# A fitted model's guesses for materials that may not exist (not simulated directly)

When amorphous AsSeS (atomic ratio As:Se:S = 24:22:54) is calculated with ML-r²SCAN+rVV10 (remark: a learned potential made the glass), the E-modulus is 12 GPa.
When B₁₈Hf₂TiZr₆ [P6/mmm, no. 191] is calculated with ML-r²SCAN, the K_0 is 250 GPa.